Estimates, from a fitted model

For each compound: ML-estimated energy gap [eV]; ML-estimated Debye temperature [K]
Cr₇Cu₃O₁₉ 1.00, 440
In1.65Ag0.28O2.72 2.88, 380
BaCu0.98Ag0.02SF 3.21, 290
GdTb3S6 2.07, 290
Bi₄PbS₃O₄ 1.03, 210
Tl(IO3)3 3.40, 200
Sb₂Te₀.₀₃Se₀.₉₇S₂ 1.33, 200
Ge₀.₀₄Si₀.₉₆ 1.07, 600
Er₀.₅₃Lu₀.₄₇VO₄ 3.65, 410
NdC₀.₀₆N₀.₉₄ 1.19, 400
Na₂Ca(SeO₃)₂ 5.02, 350
In0.97Bi0.03Ag1.75Sb5.75Te11 0.34, 160
Rb₂HfI₆ 2.58, 110
NbBi(SeO₄)₂ 3.12, 310
K₅Zn₄Sn₅H₄NO₁₇ 3.33, 340
Cs₀.₂₆Rb₀.₇₄SnI₃ 1.52, 110
La₁.₉₄Nd₀.₀₆CoGaO₆ 1.77, 450
CuZn₂BiS₄ 1.44, 260
SrTi0.95Co0.05O3 2.95, 520
CsCeTe2 2.16, 140
P0.8S0.2 1.37, 260
NiO₀.₉₇F₀.₀₃ 3.86, 600
ZnS₀.₉₄Te₀.₀₆ 3.34, 330
La₂EuGe₆Sb₂O₁₉ 3.61, 360
In₂FeS₀.₈Se₃.₂ 1.20, 200
Mg₀.₅Zn₀.₅Te 2.70, 210
Nd₄TiSe₄O₄ 0.41, 280
MnIn₂BaS₅ 1.98, 230
V₂Ho₆Sb₂O₁₇ 2.52, 440
Cs2Ca3(V2O7)2 (P212121) 3.01, 320
Ge2Rh0.5S5Tl1.5 2.05, 190
B10Se3.5Te10.5O 1.57, 180